Approximate values: calculated results with some random noise added.

Turning to a-Sr0.7Ge0.3O1.3 on top of Si (remark: a learned potential made the glass; this method failed its lab check), the approximate r²SCAN with hybrid band edges ΔEv (Si relative to Sr0.7Ge0.3O1.3) amounts to about 3.32 eV.
As for GaSb/AlSb on AlSb(001), the ΔEv (GaSb relative to AlSb) with approximate HSE06 + spin-orbit coupling comes out at 0.4 eV.
Applied to the Y(La)–O(i) pair in A-type La2O3, approximate DFT-r2SCAN gives the E_bind (positive if bound) for Y(La)⁰ + O(i)⁰ ⇌ (Y(La)-O(i))⁰ as about 0.4 eV.
The free energy change per solute atom on segregation from the bulk to grain boundaries that approximate DFT-r2SCAN assigns to As solute in Ru at 550 K is -1.0 eV.
